Neural-network predictions for known or invented materials

Q: What does ML-r²SCAN+U+rVV10 give for Sr₂MnI₆ in No. 148?
A: The m_e* in the ab plane is 1.50 m_0.

Task: estimate the ML-DFT-HSE06 result for BeIn₂Se₄ in No. 111.
Answer: predicted E_g^dir (with SOC) 1.91 eV

Q: What does ML-DFT-r2SCAN give for SrNiMoN in No. 129?
A: The electronic density of states at the Fermi level N(E_F) is 0.518 per eV per atom.

Q: What does ML-DFT-r2SCAN give for the point defect v_{Se}⁰ in V₃Po₆Sb₉Te₁₆Se₂ in No. 12?
A: The change in total supercell magnetisation on introducing a vacancy is 0.006 μB.

Q: What does ML-DFT-r2SCAN give for Th9Ni2B6As9Pd4 in I4/mmm?
A: The maximum magnetic moment on an individual atom is 0.263 μB.

Q: What does ML-DFT-r2SCAN give for LaRh8 in I4/mmm?
A: The reflectance at a wavelength of 650 nm is 73.5 %.

Q: What does ML-DFT-r2SCAN give for Li₆Bi₂O₇ in No. 14?
A: The net spin moment is 0.000 μ_B/atom.

Task: estimate the ML-DFT-r2SCAN result for Cr4Rh4Cu5 in I4.
Answer: ρ 9.4 g/cc

Q: What does ML-DFT-r2SCAN give for Sc6Ni2Cu in Immm?
A: The VLT (10 nm film) is 27.1 %.

Task: estimate the ML-DFT-r2SCAN result for HoRh₆Sb₄ in No. 187.
Answer: V/N 18.1 Å³/atom

Q: What does ML-DFT-r2SCAN give for Sc₂PdAl₄Si₂ in No. 139?
A: The absorptive part ε_2 of the interband dielectric function averaged from 800 to 2500 nm is 24.4.

Q: What does ML-DFT-r2SCAN give for Ra₂Y(CO₃)₂F₃ in No. 60?
A: The ratio of bulk modulus to shear modulus is 2.27.

Q: What does ML-r²SCAN+rVV10 give for ordered MgSe₀.₀₆₂₅S₀.₉₃₇₅ in No. 59 (300 K)?
A: The heat capacity at constant volume (C_v) is 2.08 MJ/(m³ K).

Task: estimate the ML-DFT-r2SCAN result for Sr₂MgSi₂O₇ in No. 113.
Answer: electron polaron coupling constant α 2.69

Task: estimate the ML-DFT-r2SCAN result for Fe₈Sn₄Pt₃Rh in No. 123.
Answer: L* value 78.7

Q: What does ML-DFT-r2SCAN give for AgCu in I41/amd?
A: The E_coh (SOC) is 3.33 eV/atom.

Task: estimate the ML-DFT-r2SCAN result for Rb₂ScTa₆Cl₁₈ in No. 148.
Answer: predicted derivative of the band gap with respect to ln V 0.28 eV

Q: What does ML-DFT-r2SCAN give for Cd5SeS4 in P3m1?
A: The m* of holes parallel to the (001) plane is 0.78 m_0.

Q: What does ML-r²SCAN+rVV10 give for FeVW₆Se₁₆ in No. 25?
A: The V/N is 20.6 Å³/atom.

Q: What does ML-DFT-r2SCAN give for AlAu₂Te₃ in No. 82?
A: The plasmonic quality factor −ε_1/ε_2 at 633 nm is 0.01.

Q: What does ML-DFT-r2SCAN give for Al₂La₃N₄ in No. 164?
A: The ε_2^inter(5 eV) is 5.81.

Q: What does ML-DFT-r2SCAN give for MnNi2P in Cmcm?
A: The universal elastic anisotropy (A_U) is 0.275.

Q: What does ML-r²SCAN+rVV10 with HSE06 band edges give for ZnSnAs₂(110) with a SnS(100) overlayer?
A: The ΔE_c (SnS relative to ZnSnAs₂) is 0.42 eV.

Task: estimate the ML-DFT-r2SCAN result for La₂TeSeO₄ in No. 15 (300 K).
Answer: phononic thermal diffusivity 1.12 mm²/s